Estimates for ideal, clean interfaces

According to ML-predicted r2SCAN+rVV10, YPt3(110) [Pm-3m] with a Ru(0001) [P63/mmc] overlayer has a separation work of 4.31 J m-2. At the ML-predicted r2SCAN+rVV10 level, Sn(110) [I41/amd] with a PtSn(10-10) [P63/mmc] overlayer shows a separation work of 1.48 J m-2. At the ML-predicted r2SCAN+rVV10 level, PbBi2S4(001) [Pnma] with a BaSnO3(100) [Pm-3m] overlayer shows a separation work of 0.97 J m-2. According to ML-predicted r2SCAN+rVV10, SrSnO3(010) [Pnma] with a Co2MnSn(100) [Fm-3m] overlayer (remark: this method failed a lab check: work of separation) has a separation work of 2.84 J m-2. According to ML-predicted r2SCAN+rVV10, PbBrF(001) [P4/nmm] with a MgPdF6(0001) [R-3] overlayer has a separation work of 0.33 J m-2. At the ML-predicted r2SCAN+rVV10 level, Gd3BiO3(20-1) [C2/m] with a CaF2(111) [Fm-3m] overlayer shows a separation work of 1.19 J m-2. According to ML-predicted r2SCAN+rVV10, ThP(100) [Fm-3m] with a Co(0001) [P63/mmc] overlayer has a separation work of 2.75 J m-2. According to ML-predicted r2SCAN+rVV10, La(100) [Fm-3m] with a TiN(100) [Fm-3m] overlayer has a separation work of 1.69 J m-2. According to ML-predicted r2SCAN+rVV10, NiF2(110) [P42/mnm] with a BeO(10-10) [P63mc] overlayer has a separation work of 0.77 J m-2. At the ML-predicted r2SCAN+rVV10 level, CoGa(110) [Pm-3m] with a Ni(111) [Fm-3m] overlayer shows a separation work of 3.93 J m-2. At the ML-predicted r2SCAN+rVV10 level, Li3As(10-10) [P63/mmc] with a FeSn(10-10) [P6/mmm] overlayer (remark: this method failed a lab check: work of separation) shows a separation work of 0.91 J m-2. At the ML-predicted r2SCAN+rVV10 level, V(110) [Im-3m] with a Ru5Si3(010) [Pbam] overlayer shows a separation work of 5.24 J m-2. At the ML-predicted r2SCAN+rVV10 level, Pm-3m CuAu3(111) on Pnma K2SO4(100) (remark: this method failed a lab check: work of separation) shows a separation work of 0.3 J m-2. At the ML-predicted r2SCAN+rVV10 level, Zn(0001) [P63/mmc] with a Ta3AlC2(0001) [P63/mmc] overlayer shows a separation work of 3.37 J m-2. At the ML-predicted r2SCAN+rVV10 level, Sc2C(01-11) [P-3m1] with a HfSi2(010) [Cmcm] overlayer shows a separation work of 2.78 J m-2. At the ML-predicted r2SCAN+rVV10 level, CuBr(100) [F-43m] with a PtSn(10-10) [P63/mmc] overlayer (remark: this method failed a lab check: work of separation) shows a separation work of 0.87 J m-2. At the ML-predicted r2SCAN+rVV10 level, Pnma Ca3SiO(110) on Fm-3m Xe(111) shows a separation work of 0.16 J m-2. At the ML-predicted r2SCAN+rVV10 level, CuAlS2(110) [I-42d] with a CdSe(110) [F-43m] overlayer shows a separation work of 0.53 J m-2. According to ML-predicted r2SCAN+rVV10, BaO(100) [Fm-3m] with a Pt2Si3(10-10) [P63/mmc] overlayer (remark: this method failed a lab check: work of separation) has a separation work of 1.47 J m-2. According to ML-predicted r2SCAN+rVV10, ZrB12(111) [Fm-3m] with a Nb4AlC3(0001) [P63/mmc] overlayer has a separation work of 7.84 J m-2. At the ML-predicted r2SCAN+rVV10 level, MgSc2S4(100) [Fd-3m] with a C(100) [Fd-3m] overlayer shows a separation work of 2.43 J m-2. At the ML-predicted r2SCAN+rVV10 level, Fm-3m Cu(111) on Pm-3m AuZn(110) shows a separation work of 2.96 J m-2. At the ML-predicted r2SCAN+rVV10 level, Cmcm ZrTe5(010) on R-3m NaErS2(10-11) (remark: this method failed a lab check: work of separation) shows a separation work of 0.36 J m-2. According to ML-predicted r2SCAN+rVV10, Ni(111) on ReB2(11−20) (rhenium diboride structure) (remark: this method has passed no lab check, and failed one on pairs that react) has an ideal work of separation (W_sep) of 4.77 J m-2.